Estimates, from a fitted model

For each compound: ML-estimated volume per atom [Å³/atom]; ML-estimated bulk modulus B [GPa]
CSClF3 = 17.81 7.4
MnAs2Se4Ag4F24 = 15.27 27
HgC6N5H5O2 = 11.44 11
Mn3O12V4Y = 10.35 190
tin bromide SnBr3 = 34.6 11
Li7CeNb2As4O20 = 12.18 69
GdPtO (P-62m) = 16.31 150
Ba3H6O18P6Yb2 = 13.38 50
BaNiCu2Te2P2O13 (No. 15) = 13.17 60
Rb3La2In3P2S14 = 26.3 26
KCa intermetallic = 55.2 7.9
europium iodide Eu6I7 = 39.2 21
GePtS = 16.77 170
Sr6MnC2N7 = 17.67 65
barium lanthanum bismuth oxide BaLaBiO4 = 17.75 62
In2Mo2H16C4O7N2 = 10.21 21
LiCrS2O8 = 11.69 43
MnK2Sb2O7F3 = 14.84 50
Ba2AlAsSe5 = 28.9 37
H6IrC5BrN4O2 = 13.09 12
Ba3MnSb2Se9 = 29.1 33
Co20H17Cl3V3 = 8.39 140
As2C6Cl2H16Pd = 11.28 10
LiEuGeP2H4O7 = 11.47 47